Estimates for ideal, clean interfaces

Q: What does estimated r²SCAN+rVV10 give for P42/mnm TaO2(100) on Pm-3n Mo3Si(110)?
A: The work of separation is 2.48 J/m².

Task: estimate the estimated r²SCAN+rVV10 result for MgPd (110) on a rhombohedral InSe (0001) substrate (remark: this method failed a lab check: work of separation).
Answer: work of separation 0.67 J/m²

Task: estimate the estimated r²SCAN+rVV10 result for V3Ge (110) on a Mo3Ga (100) substrate.
Answer: work of separation 5.4 J/m²

Task: estimate the estimated r²SCAN+rVV10 result for ScB12 (111) on an Ag (111) substrate.
Answer: work of separation 2.35 J/m²